Approximate values from a learned model for materials that may not exist (not calculations).

ML-DFT (r2SCAN) gives hexagonal SrYPt8B2 in No. 191 a 450 nm reflectance of 55.2 %.

ML-DFT (r2SCAN) predicts that tetragonal V2Co9Ga in No. 142 has a 450 nm reflectance of 62.7 %.

ML-DFT (r2SCAN) gives rhombohedral Y6Mg6Co2Sn6Au7 in No. 166 a 450 nm reflectance of 49.3 %.

ML-DFT (r2SCAN) predicts that tetragonal LaTiPt2Ge4 in No. 99 has a 450 nm reflectance of 50.3 %.